Estimates, from a fitted model

compound | ML-estimated band gap [eV]
Ba2As1.81Sb0.19Se5: 1.44
Mn0.98Fe0.02O: 3.75
Sn0.99Ba0.01Ge3Te4: 0.52
NbTl3Se4: 1.73
Be0.1Zn0.9Te: 2.48
TaGd2AgO6: 3.47
Ga2S2SrTe2: 2.00
TeSeO5: 3.55
Ba1.6Sr0.4TeSe: 3.09
LiI0.08Cl0.92: 8.13
CuGa0.91In0.09S2 (I-42d): 2.35
EuGaGe2O7: 3.62
Sr0.2Ba0.8ScCuS3 (Cmcm): 2.09
H16PdO4S4N8Br2: 2.54
SrPt3S4: 0.97
Si0.1Ge0.9O2: 5.14
SrH2BrNO5: 4.14
Cd0.54Hg0.46Se: 0.72
Ca5P3 (P6_3/mcm): 1.37
CeP2S7: 2.38
Bi2S2.39Se0.61: 0.89
ZrSn4P4 (P1): 0.62
Sn0.96Ta0.04O2: 3.95
NaSmSe2: 2.85